Approximate values: calculated results with some random noise added.

The approximate HSE06 hybrid DFT E_bind ((B_Al–N_i) (q = -1) formed from B_Al (q = 0) + N_i (q = -1), positive = bound) for the boron–nitrogen complex (B_Al–N_i) in wurtzite AlN is about 1.42 eV.
The approximate HSE06 hybrid DFT data give the segregation energy from bulk GaAs for Ge in place of Al or Ga at the interface of Al0.25Ga0.75As on GaAs(001) (1.56×10¹⁴ per cm²) as about -0.1 eV.
At the approximate r2SCAN meta-GGA level, the hole barrier from GaAs into Ge for the GaAs/Ge(110) interface is about -0.65 eV.
Property: electron barrier from the first layer into the second layer; system: ZnSe/Zn0.1875Mg0.8125S on GaAs(001); approximate HSE06+SOC value: about 0.4 eV.
The predicted (0/2-) thermodynamic transition level above the valence band edge for the nitrogen–zirconium complex (N_O–Zr_Sc) in cubic Sc2O3, using approximate PBE0, is about 6.59 eV.
Using approximate r2SCAN+rVV10 with HSE06 band edges, we find that the hole barrier from the film into the substrate for a MgAl2O4(110) (Fd-3m)/KNbO3(010) (Amm2) heterostructure is -0.5 eV.
The p-type Schottky barrier obtained with approximate r2SCAN+rVV10 with HSE06 band edges for Re(0001) (P63/mmc) deposited on SnO2(101) (P42/mnm) (remark: this method failed a lab check: a barrier's change between two metals on one substrate) is 3.07 eV.
The predicted E_bind (neutral pair from neutral constituents, positive = bound) for the fluorine–fluorine complex (F_O–F_i) in InGaZnO4 (P2/m, ordered mixed crystal) (remark: F_i can rearrange into a lower defect), using approximate HSE06 hybrid DFT, is 3.3 eV.
[approximate r2SCAN with HSE06 band edges] The p-type Schottky barrier for Zr2Si on Si(111), with B segregation (remark: this method failed its lab check) is 0.95 eV.
Result for a Σ27(552) grain boundary in Mo, second form, with its roomy atom taken out, approximate r2SCAN (Ansatz, on a learned potential's structure, mesh ang: 32) level, segregation energy normalized by the number of defects: about -0.62 eV.
